Machine-learning estimates, not calculations

ML-estimated r2SCAN+rVV10 gives I41/a CaZnF4(001) on P-43m Cu3VS4(100) a work of separation of 0.66 J/m².

ML-estimated r2SCAN+rVV10 gives trigonal V6C5(0001) on a cubic NiSi2(111) substrate a work of separation of 3.3 J/m².

ML-estimated r2SCAN+rVV10 gives Pm-3m MgAu(110) on Fm-3m LaP(100) (remark: this method failed a lab check: work of separation) a work of separation of 1.15 J/m².

ML-estimated r2SCAN+rVV10 gives Fm-3m VN(100) on I4/mmm In(001) a work of separation of 0.86 J/m².

ML-estimated r2SCAN+rVV10 gives I4/mcm KN3(001) on Fd-3m ZnGa2O4(100) a work of separation of 1.31 J/m².

ML-estimated r2SCAN+rVV10 gives cubic Ta(100) on a tetragonal NiSi3P4(100) substrate (remark: this method failed a lab check: work of separation) a work of separation of 4.12 J/m².

ML-estimated r2SCAN+rVV10 predicts that a Pd(001)/Ta-terminated aluminium diboride-type TaB2(0001) stack (remark: this method has passed no lab check, and failed one on pairs that react) has a work of separation of 5.82 J/m².

ML-estimated r2SCAN+rVV10 predicts that cubic TiRe(110) on a tetragonal NbP(101) substrate has a work of separation of 4.88 J/m².

ML-estimated r2SCAN+rVV10 predicts that cubic PdAs2(110) on a hexagonal Cr2AlC(10-10) substrate has a work of separation of 1.68 J/m².

ML-estimated r2SCAN+rVV10 gives Be(0001) on Y2Si2O7(110) (thortveitite structure) (remark: this method failed a lab check: a work of adhesion's change between two substrates) a work of separation of 0.92 J/m².

ML-estimated r2SCAN+rVV10 predicts that tetragonal WSi2(101) on a cubic SrZrO3(100) substrate (remark: this method failed a lab check: work of separation) has a work of separation of 1.85 J/m².

ML-estimated r2SCAN+rVV10 gives P213 PdGa(100) on Pnma PdGe(101) a work of separation of 2.14 J/m².

ML-estimated r2SCAN+rVV10 predicts that cubic LuMg(110) on a cubic ZrCoBi(110) substrate (remark: this method failed a lab check: work of separation) has a work of separation of 2.41 J/m².

ML-estimated r2SCAN+rVV10 gives W(100) (Im-3m) on an orthorhombic AuSn4(010) substrate a work of separation of 3.17 J/m².

ML-estimated r2SCAN+rVV10 predicts that a Co(0001)/Fe2P-type Pd2Si(0001) stack (remark: this method has passed no lab check, and failed one on pairs that react) has a work of separation of 3.33 J/m².

ML-estimated r2SCAN+rVV10 predicts that I41/amd Sn(101) on P42/nmc HgI2(001) (remark: this method failed a lab check: work of separation) has a work of separation of 0.3 J/m².

ML-estimated r2SCAN+rVV10 predicts that hexagonal Hf5Si3(0001) on a hexagonal WN(10-12) substrate has a work of separation of 4.27 J/m².

ML-estimated r2SCAN+rVV10 gives hexagonal YCo5(10-10) on a rhombohedral LaCuO2(01-12) substrate (remark: this method failed a lab check: work of separation) a work of separation of 1.43 J/m².

ML-estimated r2SCAN+rVV10 gives tetragonal FePd(001) on an orthorhombic As2O5(100) substrate (remark: this method failed a lab check: work of separation) a work of separation of 3.32 J/m².

ML-estimated r2SCAN+rVV10 gives hexagonal Hf2S(0001) on an orthorhombic TiB(210) substrate a work of separation of 3.79 J/m².

ML-estimated r2SCAN+rVV10 predicts that cubic Cu(110) on an orthorhombic MoGe2(101) substrate has a work of separation of 3.14 J/m².

ML-estimated r2SCAN+rVV10 predicts that tetragonal CuAu(110) on a cubic Cu3Au(111) substrate has a work of separation of 2.88 J/m².

ML-estimated r2SCAN+rVV10 predicts that tetragonal Pt2Si(101) on an orthorhombic Pt3Ge2(101) substrate has a work of separation of 2.28 J/m².

ML-estimated r2SCAN+rVV10 gives a Zr(0001)/delafossite-type PdCoO2(01−12) stack (remark: this method has passed no lab check, and failed one on pairs that react) a work of separation of 4.18 J/m².

ML-estimated r2SCAN+rVV10 predicts that P42/mnm MoO2(100) on R-3m CaCN2(01-12) (remark: this method failed a lab check: work of separation) has a work of separation of 0.49 J/m².

ML-estimated r2SCAN+rVV10 predicts that tetragonal Ni2B(101) on a cubic MgAu(100) substrate has a work of separation of 3.27 J/m².

ML-estimated r2SCAN+rVV10 predicts that I41/amd Sn(100) on Fm-3m NbN(100) has a work of separation of 1.17 J/m².

ML-estimated r2SCAN+rVV10 gives hexagonal Ru(0001) on a cubic Cu3Au(111) substrate a work of separation of 4.11 J/m².

ML-estimated r2SCAN+rVV10 predicts that a Bi(0001)/ZrO2-terminated cubic perovskite-type BaZrO3(001) stack (remark: this method failed a lab check: a work of adhesion's change between two substrates) has a work of separation of 0.45 J/m².

ML-estimated r2SCAN+rVV10 predicts that Im-3m Cr(111) on Im-3m Mo(110) has a work of separation of 4.37 J/m².

ML-estimated r2SCAN+rVV10 predicts that Imm2 Cu2SnTe3(010) on P63/mmc Nb2GaC(0001) has a work of separation of 2.54 J/m².

ML-estimated r2SCAN+rVV10 predicts that P6/mmm LaCu2(0001) on Pm-3m RuAl(110) has a work of separation of 3.25 J/m².